Estimates, from a fitted model

Columns: ML-estimated thermal conductivity κ [W/m·K]; ML-estimated enthalpy of formation [eV/atom]
Ba2TlCl5 | 0.67 -2.43
PrYAg2F8 | 1.07 -3.28
Zr0.8Ti0.2CoSb | 11.6 -0.76
TmPdP | 3.02 -1.35
KSe | 1.10 -1.10
RuN | 49.5 0.08
Ta2ZnS6 | 3.50 -1.02
MgHo6Bi2 | 3.06 -0.58